Estimates, from a fitted model

For each compound: ML-estimated band-gap energy [eV]; ML-estimated volume per atom [Å³]; ML-estimated static permittivity; ML-estimated Young's modulus [GPa]; ML-estimated thermal conductivity [W/(m K)]
Na0.12K0.88AsSe2: 1.90, 29, 12.7, 23, 0.79
CoGa0.9Al0.1TeO6: 2.64, 10.1, 11.7, 270, 8.9
bromine trichloride (BrCl3): 2.70, 29, 3.69, 11, 1.06
Cs2FeGe3S8: 2.35, 27, 8.3, 32, 0.95
Ag2HgGeS4: 1.82, 23, 11.9, 46, 0.51
Li2Al2SiSe6: 3.62, 23, 7.9, 45, 1.81
Cu6GeBr5O (space group F-43m): 1.94, 21, 8.7, 37, 0.68
GaAgBi2O5: 2.40, 15.0, 27.2, 80, 1.29